Learned estimates of DFT results for real and hypothetical materials (not first-principles results)

With an ML model of a learned potential, we obtain for amorphous Ga0.58Se0.35Ge0.07 a dens. of 4.72 g/cm^3.
Calculations on amorphous Ta0.42Sr0.24Si0.19Al0.15O1.9 with an ML model of a learned potential yield a dens. of 5.33 g/cm^3.
Calculations on amorphous Se0.6As0.25Te0.08Si0.07 with an ML model of a learned potential yield a dens. of 4.13 g/cm^3.
Calculations on amorphous Y0.53Al0.25Ga0.22Ox with an ML model of a learned potential yield a dens. of 4.48 g/cm^3.
With an ML model of a learned potential, we obtain for amorphous Mg54As46 oxide a dens. of 3.50 g/cm^3.
With an ML model of a learned potential, we obtain for amorphous S0.68Ge0.17Sb0.15 a dens. of 3.02 g/cm^3.
With an ML model of a learned potential, we obtain for amorphous silicon aluminum oxynitride (Al/(Si+Al) = 0.48, N/(N+O) = 0.11) a dens. of 2.60 g/cm^3.
With an ML model of a learned potential, we obtain for amorphous Si0.56Mg0.28Sc0.16O1.64 a dens. of 2.66 g/cm^3.
With an ML model of a learned potential, we obtain for amorphous Si73Pt17Ti10 oxide a dens. of 2.73 g/cm^3.
Calculations on amorphous Ge0.89Ta0.11O2.06 with an ML model of a learned potential yield a dens. of 3.61 g/cm^3.
Calculations on amorphous Al46Sc31Sb23 oxide with an ML model of a learned potential yield a dens. of 3.77 g/cm^3.
Calculations on amorphous Se0.67Ga0.18Ge0.15 with an ML model of a learned potential yield a dens. of 4.28 g/cm^3.
Calculations on amorphous silicon tantalum yttrium oxide (Ta/(Si+Ta+Y) = 0.19, Y/(Si+Ta+Y) = 0.08) with an ML model of a learned potential yield a dens. of 3.35 g/cm^3.
Calculations on amorphous Si0.77Y0.11Sr0.12O1.82 with an ML model of a learned potential yield a dens. of 2.80 g/cm^3.
With an ML model of a learned potential, we obtain for amorphous Al0.72Sr0.15Si0.13O1.49 a dens. of 3.08 g/cm^3.
With an ML model of a learned potential, we obtain for amorphous As48Te36S16 a dens. of 4.76 g/cm^3.